Task: estimate the ML-DD-RSH-CAM result for a nickel atom occupying an indium lattice site (Ni(In)) in tetragonal CuInSiS4 (I-4, #82) (remark: further charges may be stable).
Answer: (0/1−) acceptor level above the valence band 1.1 eV